Surrogate-model predictions

* monoclinic HfO2, nearest-neighbor pair of interstitial Ni and a Be atom at an interstitial site: ML-estimated HSE06 (remark: shallow levels aren't counted) transition level above valence band (+3/+2) 2.59 eV